# Approximate values from a learned model for real and hypothetical materials

Calculations on the Mo-Al-In compound Mo48AlIn15 (No. 1) with ML-r²SCAN yield an energy of cohesion of 4.9 eV atom⁻¹.
With ML-r²SCAN, we obtain for KAuS5 (potassium gold sulfide) (No. 72) an energy of cohesion of 3.1 eV atom⁻¹.
With ML-r²SCAN, we obtain for ZnPbO2 (Pbca) an energy of cohesion of 3.8 eV atom⁻¹.
With ML-r²SCAN, we obtain for Zr3PdRhIrAl3 (P-6) an energy of cohesion of 5.9 eV atom⁻¹.
With ML-r2SCAN+rVV10, we obtain for Ta14Te29 (tantalum telluride) (No. 1) an energy of cohesion of 4.8 eV atom⁻¹.
Calculations on Bi2Pt4TeS7Cl6 (No. 143) with ML-r²SCAN yield an energy of cohesion of 3.6 eV atom⁻¹.
Calculations on Zn3MnSe4 (zinc manganese selenide) (No. 121) with ML-r²SCAN yield an energy of cohesion of 3.1 eV atom⁻¹.
With ML-r²SCAN, we obtain for the Nb-Pt-Mo compound NbPt3Mo4 (No. 82) an energy of cohesion of 6.1 eV atom⁻¹.
With ML-r²SCAN, we obtain for Ta6Sn3Ge3Au2 (P-1) an energy of cohesion of 5.6 eV atom⁻¹.
Calculations on BaZn2Au3 (P6/mmm) with ML-r²SCAN yield an energy of cohesion of 3.0 eV atom⁻¹.
Calculations on Zr6Co16Si7 G phase with ML-r²SCAN yield an energy of cohesion of 5.5 eV atom⁻¹.
With ML-r²SCAN, we obtain for Ra2Sr2Ga3Al3O12Te (No. 195) an energy of cohesion of 5.5 eV atom⁻¹.
With ML-r2SCAN+rVV10, we obtain for Sn2YGeSe5 (No. 36) an energy of cohesion of 4.0 eV atom⁻¹.
With ML-r²SCAN, we obtain for Ti4N (P-3m1) an energy of cohesion of 5.5 eV atom⁻¹.
Calculations on the Zr-Ga compound Zr3Ga5 (No. 62) with ML-r²SCAN yield an energy of cohesion of 4.6 eV atom⁻¹.
With ML-r²SCAN, we obtain for the Pd-Ir-Cu-In compound Pd3Ir2CuIn3 (No. 189) an energy of cohesion of 4.4 eV atom⁻¹.
With ML-r²SCAN, we obtain for the Ba-Pu-Ca compound BaPu9Ca2 (No. 123) an energy of cohesion of 2.9 eV atom⁻¹.
With ML-r²SCAN, we obtain for the Fe-Be-Al compound FeBe2Al4 (No. 63) an energy of cohesion of 3.8 eV atom⁻¹.
With ML-r²SCAN, we obtain for MnIr8Ge2 (manganese iridium germanide) (No. 8) an energy of cohesion of 6.3 eV atom⁻¹.
Calculations on Ti4Ge4BiIn3 (No. 129) with ML-r²SCAN yield an energy of cohesion of 4.0 eV atom⁻¹.
With ML-r²SCAN, we obtain for La8Sc8PAsSe20I2 (No. 1) an energy of cohesion of 5.1 eV atom⁻¹.
With ML-r2SCAN+rVV10, we obtain for KBaBe2Cd2As4 (No. 189) an energy of cohesion of 3.1 eV atom⁻¹.
With ML-r²SCAN, we obtain for the Mn-Pt-Zn compound MnPt4Zn3 (No. 47) an energy of cohesion of 4.4 eV atom⁻¹.
Calculations on LiSiSe2 (No. 12) with ML-r2SCAN+rVV10 yield an energy of cohesion of 3.8 eV atom⁻¹.
With ML-r²SCAN, we obtain for Ir2TaSi (Cmcm) an energy of cohesion of 7.4 eV atom⁻¹.
Calculations on CsLuMgS3 (R3) with ML-r2SCAN+rVV10 yield an energy of cohesion of 4.7 eV atom⁻¹.
Calculations on C16H18F2P2OZn (No. 2) with ML-r2SCAN+rVV10 yield an energy of cohesion of 4.7 eV atom⁻¹.
Calculations on Rh14H15NO4 (No. 2) with ML-r2SCAN+rVV10 yield an energy of cohesion of 4.1 eV atom⁻¹.
Calculations on TiPt6Al5 (Cmmm) with ML-r²SCAN yield an energy of cohesion of 5.7 eV atom⁻¹.
Calculations on RbSc6Te8 (rubidium scandium telluride) (No. 10) with ML-r²SCAN yield an energy of cohesion of 4.3 eV atom⁻¹.
Calculations on ZrFe6GeP2N (No. 12) with ML-r²SCAN yield an energy of cohesion of 4.9 eV atom⁻¹.
With ML-r²SCAN, we obtain for Mg2ScCo4Cu2O2 (No. 12) an energy of cohesion of 4.5 eV atom⁻¹.